CrSb₂ (space group C2/c)
functional: ML-DFT (PBEsol)
predicted energy band gap: 0.0 eV